Surrogate-model predictions

1. cubic MgAg(110)/bcc Nb(111) interface: ML-estimated r2SCAN+rVV10 work of separation (WoS) 2.55 J m-2
2. hexagonal WSe$_{2}$(0001)/hexagonal K$_{3}$P(0001) interface: ML-estimated r2SCAN+rVV10 work of separation (WoS) 0.37 J m-2
3. cubic Fe$_{3}$O$_{4}$(111)/MAX-phase V$_{2}$GaC(0001) interface: ML-estimated r2SCAN+rVV10 work of separation (WoS) 3.98 J m-2
4. trigonal HfTe$_{2}$(0001)/rhombohedral CuRhO$_{2}$(01$\bar{1}$2) interface: ML-estimated r2SCAN+rVV10 (remark: this method failed a lab check: work of separation) work of separation (WoS) 0.7 J m-2
5. fcc Ag(100)/tetragonal CdGeAs$_{2}$(110) interface: ML-estimated r2SCAN+rVV10 (remark: this method failed a lab check: work of separation) work of separation (WoS) 1.3 J m-2
6. trigonal Sb$_{2}$Te(0001)/monoclinic TaSb$_{2}$(20$\bar{1}$) interface: ML-estimated r2SCAN+rVV10 work of separation (WoS) 0.49 J m-2
7. Pnma Nb2C(100) on P21/c Co2Al9(011): ML-estimated r2SCAN+rVV10 work of separation (WoS) 4.06 J m-2
8. cubic ZnS(110)/cubic CuCl(110) interface: ML-estimated r2SCAN+rVV10 work of separation (WoS) 0.89 J m-2
9. P63/mmc Hf3Al3C5(0001) on P-3m1 NiTe2(0001): ML-estimated r2SCAN+rVV10 work of separation (WoS) 1.78 J m-2
10. tetragonal MnGa(001)/tetragonal Sr$_{3}$Ti$_{2}$O$_{7}$(001) interface: ML-estimated r2SCAN+rVV10 (remark: this method failed a lab check: work of separation) work of separation (WoS) 1.41 J m-2
11. L12 NbRh$_{3}$(100)/monoclinic NbAs$_{2}$(20$\bar{1}$) interface: ML-estimated r2SCAN+rVV10 work of separation (WoS) 3.54 J m-2
12. P-6m2 WC(11-20) on Pm-3m Ti3AlC(111): ML-estimated r2SCAN+rVV10 work of separation (WoS) 5.93 J m-2
13. spinel ZnCr$_{2}$O$_{4}$(100)/cubic CuI(100) interface: ML-estimated r2SCAN+rVV10 work of separation (WoS) 0.95 J m-2
14. fcc Cu(100)/cubic YMg(100) interface: ML-estimated r2SCAN+rVV10 work of separation (WoS) 2.63 J m-2
15. Sc(0001)/NiGe(011): ML-estimated r2SCAN+rVV10 (remark: this method has passed no lab check, and failed one on pairs that react) interfacial cleavage energy 3.73 J m-2
16. V(110)/MoB$_{2}$(10$\bar{1}$4): ML-estimated r2SCAN+rVV10 (remark: this method has passed no lab check, and failed one on pairs that react) interfacial cleavage energy 5.14 J m-2
17. I-4 Ni3P(110) on Ibam SiSe2(010): ML-estimated r2SCAN+rVV10 (remark: this method failed a lab check: work of separation) work of separation (WoS) 0.7 J m-2
18. D022 NbGa$_{3}$(101)/cubic CsPbF$_{3}$(110) interface: ML-estimated r2SCAN+rVV10 (remark: this method failed a lab check: work of separation) work of separation (WoS) 0.72 J m-2
19. Fm-3m ThP(100) on F-43m VFeSb(110): ML-estimated r2SCAN+rVV10 (remark: this method failed a lab check: work of separation) work of separation (WoS) 2.11 J m-2
20. W(110)/MoB$_{2}$(01$\bar{1}$2): ML-estimated r2SCAN+rVV10 (remark: this method has passed no lab check, and failed one on pairs that react) interfacial cleavage energy 4.45 J m-2
21. delafossite PtCoO$_{2}$(01$\bar{1}$2)/orthorhombic HfSi(001) interface: ML-estimated r2SCAN+rVV10 work of separation (WoS) 2.63 J m-2
22. rhombohedral ZnPdF$_{6}$(0001)/orthorhombic As$_{2}$O$_{5}$(101) interface: ML-estimated r2SCAN+rVV10 work of separation (WoS) 0.46 J m-2
23. cubic HfRu(100)/cubic Rb$_{2}$Te(111) interface: ML-estimated r2SCAN+rVV10 (remark: this method failed a lab check: work of separation) work of separation (WoS) 0.99 J m-2
24. Pnma Ca2GeO4(100) on R-3 MgTiO3(01-12): ML-estimated r2SCAN+rVV10 work of separation (WoS) 0.83 J m-2
25. R-3m CuCrO2(11-20) on Fm-3m NaBr(100): ML-estimated r2SCAN+rVV10 work of separation (WoS) 0.47 J m-2
26. antifluorite Na$_{2}$O(110)/cubic BaTe(100) interface: ML-estimated r2SCAN+rVV10 work of separation (WoS) 0.48 J m-2
27. bcc V(110)/hexagonal BeO(10$\bar{1}$0) interface: ML-estimated r2SCAN+rVV10 (remark: this method failed a lab check: work of separation) work of separation (WoS) 1.6 J m-2
28. trigonal Ti$_{2}$O(10$\bar{1}$0)/hexagonal Na$_{3}$P(0001) interface: ML-estimated r2SCAN+rVV10 (remark: this method failed a lab check: work of separation) work of separation (WoS) 1.37 J m-2
29. Pm-3n Mo3Ge(110) on Im-3m Fe(110): ML-estimated r2SCAN+rVV10 work of separation (WoS) 4.81 J m-2
30. P63/mmc Ti(0001) on Pnma IrSi(011): ML-estimated r2SCAN+rVV10 work of separation (WoS) 4.69 J m-2
31. cubic Co$_{2}$MnSi(110)/tetragonal ZnF$_{2}$(110) interface: ML-estimated r2SCAN+rVV10 (remark: this method failed a lab check: work of separation) work of separation (WoS) 0.75 J m-2
32. Fm-3m Rb2Te(111) on P-3m1 Ba5Ta4O15(0001): ML-estimated r2SCAN+rVV10 work of separation (WoS) 0.8 J m-2